Provenance: each value below was estimated by a machine-learned model emulating the named method, and none was calculated or measured. Some random noise has been added.

Next is one Ti atom in an interstitial position held at a vacant site bordered by two Bi in substitutional positions in Ge (remark: all defects neutral), where surrogate HSE06 puts the interstitial-to-cluster binding energy at 2.10 eV.
As for Li at an interstitial site trapped by the vacancy-centred Sb2V cluster in Si, the neutral-interstitial binding energy with surrogate HSE06 comes out at about 1.51 eV.
The binding energy (energy released when two neutral defects form a neutral pair) obtained with surrogate HSE06 for a defect pair in germanium with the B-on-Ge substitution next to a substitutional N atom is about 0.3 eV.
Using surrogate HSE06, we find that the binding energy for the nearest-neighbour pair of Al substituting for Ge and As substituting for Ge in germanium (remark: all defects neutral) is 1.3 eV.
We consider As substituting for Si in the first coordination shell of interstitial Cu in SiGe, ordered as zinc blende (the real alloy is random), for which the surrogate HSE06 complex binding energy (sum of the two neutral formation energies minus that of the neutral pair) is 0.13 eV.
Estimated binding energy (drop in energy from two distant neutral defects to one neutral pair) for Cl on the Ge sublattice and the Hf_Ge substitutional defect in adjacent positions in the Ge (Fd-3m) lattice (surrogate HSE06): 2.3 eV.
Note on Ni on a host lattice site immediately neighbouring an interstitial Al atom in silicon: pair dissociation energy (energy needed to split the neutral pair into isolated neutral defects) with surrogate HSE06 is 3.14 eV.
Within surrogate HSE06, the binding energy (drop in energy from two distant neutral defects to one neutral pair) for Mg occupying one Ge site adjacent to the La_Ge substitutional defect in SiGe, ordered as zinc blende (the real alloy is random) comes to 1.5 eV.
The predicted capture energy (drop in energy on adding one neutral interstitial to the neutral cluster) for a cluster of one Al substituted next to a vacancy in germanium with interstitial S attached, using surrogate HSE06, is 3.89 eV.
If surrogate HSE06 is used for H at an interstitial site and the Sc_Ge substitutional defect on neighbouring sites in SiGe (remark: all defects neutral), the resulting binding energy is 1.89 eV.
